crystal	space group	case	functional	remark	result
amorphous Si₂₁.₄B₇.₉Y₆.₄O₆₄.₃	-	-	ML-r2SCAN+rVV10	a learned potential made the glass	gravimetric density 2.77 g/cm^3
CaDyGe₂Zn₂	P6₃/mmc	-	ML-r2SCAN, quasi-harmonic to first order	-	mean linear thermal expansion coefficient at 300 K from r2SCAN 13.9 ppm/K
La3Bi3B2Rh	I4/mmm	-	ML-HSE06 hybrid DFT	-	estimated electronic band gap 0.00 eV
C₆LaN₉	Cmcm	C–N antisite pair, charge: 0	ML-r2SCAN meta-GGA	-	antisite pair formation energy (nearby sites) 1.85 eV